| Crystal | Space group | Theory | Formation energy [eV per atom] |
|---|---|---|---|
| Ti2BiAs3Pd6 | P-3m1 | ML-r²SCAN+rVV10 | -0.50 |